Estimates from a network trained on simulations (not calculations)

When orthorhombic Rb₃Ba₂₁Ga₇As₂₂ (space group Cmce, no. 64) is calculated with ML-DFT-HSE06, the high-frequency dielectric constant is 7.96.

When K2Ag2Au (space group Immm) is calculated with ML-r²SCAN+rVV10, the ΔHf is -0.10 eV atom⁻¹.

When a Ta_Hf center in o-hafnia (space group Pca2₁, no. 29) (in the growth that favours it most) is calculated with ML-r²SCAN with HSE06 band edges (remark: further charges may be stable), the defect formation enthalpy with the Fermi energy at midgap is -0.38 eV.

We ran ML-DFT-r2SCAN on cubic Hf₆NiPd(210) surface (space group Pm3̄, no. 200) and found that its work function Φ is 3.81 eV.

When Na4Tl2FeSO8 (space group P2) is calculated with ML-DFT-HSE06, the estimated bandgap energy is 2.17 eV.

We ran ML-DFT-r2SCAN on zinc in ruthenium at 550 K and found that its Gibbs free energy of grain boundary segregation is -0.47 eV.

We ran ML-DFT-HSE06 on monoclinic Ca₂GeSi₂ (space group C2/m, no. 12) and found that its estimated bandgap energy is 0.00 eV.

We ran ML-r²SCAN+rVV10 on a film of Cmcm LaRh (010) on Fm3̄m LaP (100) (remark: this method failed a lab check) and found that its work of separation is 1.32 J/m^2.